Calculated results with some random noise added

4H-SiC, substitutional B on the Si sublattice beside B replacing a Si atom by approximate HSE06 => binding energy, neutral complex from neutral partners 0.38 eV
beta-Si3N4, O_N-V_Si pair by approximate HSE06 (remark: the host may rearrange around O_N–v_Si(-1); O_N–v_Si can rearrange into a lower defect; v_Si can rearrange into a lower defect) => binding energy of the complex formed via O_N(+1) + v_Si(-2) → O_N–v_Si(-1) 3.09 eV
corundum (Al2O3), N-on-O substitution paired with substitutional Ga on the Al site at nearest-neighbour distance by approximate HSE06 (remark: some electrons of Ga_Al(-2) may be the host's own) => pair binding energy for a Fermi level at the conduction band's bottom -1.1 eV
HfO2 (Pca21), Si at a site normally held by Hf immediately neighbouring Y occupying one Hf site by approximate HSE06 => neutral complex dissociation energy 0.7 eV
Hf0.5Zr0.5O2 in hafnia's polar orthorhombic form, with Hf and Zr in alternate (001) planes, Sc at a site normally held by Hf paired with Ga on the Hf sublattice at nearest-neighbour distance by approximate HSE06 => binding energy of the -2 complex 0.25 eV
wurtzite AlN (P63mc), Ge on the Al sublattice and one Si atom in place of a host Al atom side by side by approximate HSE06 => complex binding energy for total charge 0 0.67 eV
cubic BN, Li(i) carrying total charge +1 by approximate HSE06 => migration barrier (in all three dimensions) 1.85 eV
wurtzite BeO (P63mc), Li on Be's site by approximate HSE06 => thermodynamic +1/0 level above the valence band 0.04 eV
zinc-blende GaAs, Ga_As-V_As complex by approximate HSE06 (remark: Ga_As–v_As can rearrange into a lower defect; v_As can rearrange into a lower defect) => binding energy (positive if they attract) (Ga_As(-2) + v_As(+1) → Ga_As–v_As(-1)) 0.8 eV
bixbyite In2O3 (Ia-3), one Zr atom in place of a host In atom next to Zn on the In sublattice by approximate HSE06 => pair binding energy for a Fermi level at mid-gap 0.38 eV
MgO (Fm-3m), O monovacancy as a nearest neighbour of the V_O defect by approximate HSE06 => +1/0 ionization level above the VBM 3.91 eV
α-GaN, As on N's site next to Ge on Ga's site by approximate HSE06 => binding energy of the complex formed via As_N(0) + Ge_Ga(+1) → As_N–Ge_Ga(+1) 0 eV
molybdenite (MoS2) (P63/mmc), Re_Mo substitution by approximate HSE06 (remark: the donor level of Re_Mo is probably too deep) => +1/0 thermodynamic level (from VBM) 0.8 eV
zincite (ZnO), nearest-neighbor pair of a zinc atom at an interstitial site and a Cu_Zn substitution by approximate HSE06 (remark: Cu_Zn–Zn_i(+2) has rearranged away from the named sites) => +2/+1 thermodynamic level (from VBM) 0.9 eV
Cu2O (Pn-3m), single O vacancy adjacent to the Zn-on-Cu substitution by approximate HSE06 => thermodynamic +1/0 level above the valence band 1.59 eV
cubic BAs (F-43m), V_As defect adjacent to interstitial H by approximate HSE06 (remark: v_As–H_i(-1) can rearrange into a lower defect; v_As–H_i can rearrange into a lower defect; v_As(0) can rearrange into a lower defect) => binding energy of the pair in charge state -1 4.1 eV